According to ML-r²SCAN, neutral v_Pt in Pt5Al8 (I-43m) (Pt-rich chemical potentials) has an E_form of 2.39 eV.
At the ML-r²SCAN level, neutral v_O in Mg2Ti3O8 (P6_3mc) (O-rich chemical potentials) shows an E_form of 5.59 eV.
At the ML-r²SCAN level, a neutral N vacancy in AgNO3 (R3c) (N-rich) shows an E_form of 2.20 eV.
At the ML-r2SCAN+D4 level, neutral v_Te in Ge3Te4 (R-3m) (Te-rich chemical potentials) shows an E_form of 0.81 eV.
At the ML-r²SCAN level, neutral v_B in Mo2Ir2B (P6_3/mmc) (B-rich chemical potentials) shows an E_form of 1.50 eV.
At the ML-r²SCAN level, neutral v_B in Y3SnB (Pm-3m) (B-rich chemical potentials) shows an E_form of 0.73 eV.
At the ML-r²SCAN level, neutral v_Mg in MgAl12O19 (P6_3/mmc) (Mg-rich chemical potentials) shows an E_form of 9.53 eV.
According to ML-r²SCAN, neutral v_C in Zn5CN2 (P2/m) (C-rich chemical potentials) has an E_form of 0.90 eV.
According to ML-r2SCAN+U, neutral v_O in TlPd4O10 (C2/m) (O-rich chemical potentials) has an E_form of 0.48 eV.
According to ML-r²SCAN, neutral v_Hf in HfNi6Al (P4/mmm) (Hf-rich chemical potentials) has an E_form of 4.49 eV.
According to ML-r²SCAN, neutral v_Pd in Sr2Pd3TiMn4 (P-4m2) (Pd-rich chemical potentials) has an E_form of 2.07 eV.
According to ML-r²SCAN, neutral v_O in Sr3TiZrO7 (P2_1) (O-rich chemical potentials) has an E_form of 5.90 eV.
According to ML-r²SCAN, neutral Va_Ti in Ti17Al2V6Pt3 (Ama2) (Ti-rich chemical potentials) has an E_form of 1.31 eV.
According to ML-r²SCAN, a neutral Cu vacancy in Mg3CuAg2 (P21/m) (Cu-rich) has an E_form of 0.46 eV.
According to ML-r²SCAN, neutral v_Se in Sc8PSe3S4 (R-3m) (Se-rich chemical potentials) has an E_form of 4.10 eV.
At the ML-r²SCAN level, neutral v_C in TaNb4C4 (I4/m) (C-rich chemical potentials) shows an E_form of 1.48 eV.
At the ML-r²SCAN level, neutral v_O in Ca3FeMoO7 (Cm) (O-rich chemical potentials) shows an E_form of 4.14 eV.
At the ML-r²SCAN level, neutral v_C in LiH2C5S4 (P-1) (C-rich chemical potentials) shows an E_form of 0.21 eV.
At the ML-r²SCAN level, a neutral Ag vacancy in AgZn4 (I41/acd) (Ag-rich) shows an E_form of 0.29 eV.
According to ML-r²SCAN, a neutral Y vacancy in Y4CuAg3Au (Immm) (Y-rich) has an E_form of 2.05 eV.
According to ML-r²SCAN, neutral v_N in KHf3N4 (R3m) (N-rich chemical potentials) has an E_form of 3.79 eV.
At the ML-r²SCAN level, neutral v_Ga in Sc3In2Ga2 (I4mm) (Ga-rich chemical potentials) shows an E_form of 1.32 eV.
At the ML-r²SCAN level, neutral v_Ca in Ca3In2Si3O12 garnet (Ca-rich chemical potentials) shows an E_form of 10.82 eV.
According to ML-r2SCAN+rVV10, a neutral Te vacancy in AuSnTe (P213) (Te-rich) has an E_form of 1.53 eV.
At the ML-r²SCAN level, neutral v_Hf in ScHfMo3C5 (Pmn2_1) (Hf-rich chemical potentials) shows an E_form of 5.77 eV.
At the ML-r²SCAN level, neutral v_S in Hf2S (Pbcm) (S-rich chemical potentials) shows an E_form of 4.22 eV.
According to ML-r²SCAN, neutral v_C in WC (P-6m2) (C-rich chemical potentials) has an E_form of 2.88 eV.
At the ML-r²SCAN level, a neutral Pd vacancy in PdNi2Cu (P42/mmc) (Pd-rich) shows an E_form of 1.63 eV.
At the ML-r²SCAN level, neutral v_Cu in Sc2Co2Cu (P4/mbm) (Cu-rich chemical potentials) shows an E_form of 0.95 eV.
According to ML-r²SCAN, a neutral Sr vacancy in Sr5Bi2Se2S6 (Imm2) (Sr-rich) has an E_form of 6.51 eV.
At the ML-HSE06 level, neutral v_O in NaSbTeO6 (Imma) (O-rich chemical potentials) shows an E_form of 2.32 eV.
At the ML-r²SCAN level, a neutral C vacancy in Zr7C2 (P-3m1) (C-rich) shows an E_form of 2.43 eV.